A fitted model's guesses for possibly hypothetical materials (not calculations)

[ML-r²SCAN] amorphous Co77B17C6 (remark: a learned potential made the glass; the modulus is about 15% above a fully relaxed glass's): elastic modulus (E) = 178 GPa
[ML-r2SCAN+rVV10] amorphous Fe43Zn34Hf12Zr11 oxide (remark: a learned potential made the glass): elastic modulus (E) = 107 GPa
[ML-r²SCAN] amorphous Pt-B-Mg (17 at.% B and 13 at.% Mg, balance Pt) (remark: a learned potential made the glass; the modulus is about 15% above a fully relaxed glass's): elastic modulus (E) = 112 GPa
[ML-r²SCAN] amorphous Co-B-W (34 at.% B and 8 at.% W, balance Co) (remark: a learned potential made the glass; the modulus is about 15% above a fully relaxed glass's): elastic modulus (E) = 224 GPa
[ML-r2SCAN+rVV10] amorphous La89Fe11 oxide (remark: a learned potential made the glass): elastic modulus (E) = 77 GPa
[ML-r2SCAN+rVV10] amorphous Si51Al30Hf12Y7 oxide (remark: a learned potential made the glass): elastic modulus (E) = 90 GPa
[ML-r2SCAN+rVV10] amorphous C-O (29 at.% O, balance C, ρ = 2.796 g/cm³) (remark: a learned potential made the glass): elastic modulus (E) = 387 GPa
[ML-r2SCAN+rVV10] amorphous Sn-H-Al (8 at.% H and 3 at.% Al, balance Sn, ρ = 2.085 g/cm³) (remark: a learned potential made the glass): elastic modulus (E) = 51.7 GPa
[ML-r2SCAN+rVV10] amorphous Hf-Ti-Si-O (cation ratio Hf:Ti:Si = 73:20:7) (remark: a learned potential made the glass): elastic modulus (E) = 139 GPa
[ML-r2SCAN+rVV10] amorphous Zr59Ca41 oxynitride with 70% N (remark: a learned potential made the glass): elastic modulus (E) = 105 GPa
[ML-r2SCAN+rVV10] amorphous lanthanum zirconium bismuth niobium oxide (Zr/(La+Zr+Bi+Nb) = 0.25, Bi/(La+Zr+Bi+Nb) = 0.24, Nb/(La+Zr+Bi+Nb) = 0.19) (remark: a learned potential made the glass): elastic modulus (E) = 79 GPa
[ML-r2SCAN+rVV10] amorphous In-Al-O (cation ratio In:Al = 57:43) (remark: a learned potential made the glass): elastic modulus (E) = 120 GPa